To the reader: each result here is what a machine-learned model estimates the named functional would give, not a calculation or measurement. Some random noise has been added.

ML-estimated r2SCAN predicts the interfacial segregation energy for interstitial Fe at the interface of Au3Zn on Si(111) (remark: an idealized interface) to be -1.3 eV.
For the binding energy of the added interstitial for an extra C atom between lattice sites attached to a dopant-vacancy complex of composition Ga4V in germanium (remark: all defects neutral), the ML-estimated HSE06 value is about 5.3 eV.
Within the ML-estimated HSE06 approximation, the pair binding energy for an extra F atom between lattice sites and Sn occupying one Ga site side by side in GaAs (F-43m) (remark: all defects neutral) takes the value 1.9 eV.
Modelling Hf at an interstitial site directly beside a substitutional Cr atom in diamond with ML-estimated HSE06, one finds that the binding energy (drop in energy from two distant neutral defects to one neutral pair) is 7.3 eV.
